tetragonal ZnBe<sub>2</sub>Se<sub>3</sub> in I-4m2 / ML-r²SCAN+rVV10 / electron effective mass along c 0.55 mₑ
Tl2TiNb12O33 in Pmc21 / ML-DFT (r2SCAN) / electron effective mass along c 2.12 mₑ
Y(0001) on B-type pentoxide-type Nb<sub>2</sub>O<sub>5</sub>(100) / ML-r²SCAN+rVV10 (remark: this method failed a lab check) / work of adhesion (capped at twice the metal surface energy) 2.47 J m⁻²
orthorhombic SrCa<sub>7</sub>Zn<sub>3</sub>InGa in Amm2 / ML-DFT (r2SCAN) / solar absorptivity of the opaque material 33.2 %